Surrogate-model predictions

ML-predicted HSE06 gives Ti on In's site next to interstitial Fe in bixbyite In2O3 (space group Ia-3) (remark: shallow levels aren't counted) a E(+2/+1) − E_VBM of 2.15 eV. ML-predicted HSE06 predicts that F on O's site next to interstitial Fe in α-quartz SiO2 (remark: shallow levels aren't counted) has a transition level above valence band (0/-1) of 5.73 eV. estimated HSE06 predicts that Sr on Ga's site next to interstitial Na in β-Ga2O3 (space group C2/m) has a binding energy (positive if they attract) (Sr_Ga(0) + Na_i(+1) → Sr_Ga–Na_i(+1)) of 0.32 eV. ML-estimated r2SCAN predicts that Na on the Ta site paired with a Ta vacancy in WC-type TaN has a migration barrier of 3.67 eV.